Estimates for ideal, clean interfaces

{"compound": "sodium tantalate (001) with a tantalum(110) overlayer", "method": "ML-estimated r²SCAN+rVV10", "remark": "this method failed a lab check: a work of adhesion's change between two substrates", "ideal work of separation [J/m2]": 2}
{"compound": "V3B2(100) (P4/mbm)/magnesium diboride (10-11) (P6/mmm) stack", "method": "ML-estimated r²SCAN+rVV10", "ideal work of separation [J/m2]": 4.16}
{"compound": "cobalt monosilicide (100) (P2_13)/ruthenium(10-10) (P6_3/mmc) stack", "method": "ML-estimated r²SCAN+rVV10", "ideal work of separation [J/m2]": 4.53}